{"formula": "Zr7V3In22Fe", "sg": "Fdd2", "case": "In and Zr on each other's sites, charge: 0", "xc": "ML-r2SCAN", "site-exchange energy for two neighboring atoms [eV]": 1.3}
{"formula": "MgZrPdCu", "sg": "F-43m", "xc": "ML-r2SCAN", "formation energy from the elements [eV per atom]": -0.4}
{"formula": "BaMn(AsO3)2", "sg": "Amm2", "xc": "ML-r2SCAN", "remark": "without LO-TO splitting", "highest-frequency Γ mode without LO–TO splitting [1/cm]": 834}
{"formula": "SrZrN2", "sg": "P4/nmm", "case": "C on N's site", "xc": "ML-HSE06", "remark": "further charges may be stable", "charge-state transition level (-1/0) referenced to the VBM [eV]": 0.8}
{"formula": "Pr2PS5", "sg": "Pnma", "xc": "ML-r2SCAN", "hole effective mass [m₀]": 1.7}
{"formula": "La2ZrIn", "sg": "I4/mmm", "xc": "ML-r2SCAN", "plasma frequency [eV]": 3.2}
{"formula": "Li2Ni2(SO4)3", "sg": "Fmm2", "case": "Cl-for-O substitution (Cl_O)", "xc": "ML-HSE06", "remark": "further charges may be stable", "charge-state transition level (0/+1) referenced to the VBM [eV]": 3.0}
{"formula": "CsSmP4O12", "sg": "C2/c", "case": "(110) surface, from the bulk band edges", "xc": "ML-r2SCAN", "remark": "4f levels left out", "ionization potential [eV]": 7.3}
{"formula": "Ag3Hf/a-Al2O3 interface", "xc": "ML-r2SCAN", "remark": "a learned potential made the glass", "unrelaxed work of separation [J m⁻²]": 1.0}
{"formula": "Sr8In2Sn", "sg": "C2/m", "xc": "ML-r2SCAN, from the Fermi surface", "mean free-carrier plasma frequency ωpl [eV]": 1.5}
{"formula": "Mo2P6Se4O27", "sg": "P3m1", "xc": "ML-r2SCAN+U", "electron effective mass m* [m₀]": 12}
{"formula": "Ti7Ge", "sg": "Pnma", "xc": "ML-r2SCAN", "formation energy from the elements [eV per atom]": -0.2}
{"formula": "amorphous As15Se85", "xc": "an ML model of a learned potential", "density [g/cc]": 4.1}
{"formula": "Ti2CoC", "sg": "Cmcm", "case": "(101) surface", "xc": "ML-r2SCAN", "work function φ [eV]": 4.2}
{"formula": "ZnCdO2", "sg": "I422", "xc": "ML-HSE06", "electronic contribution to the dielectric constant": 4.3}
{"formula": "Zr2Ni2Rh4B", "sg": "I4/mmm", "xc": "ML-r2SCAN", "estimated energy band gap [eV]": 0.0}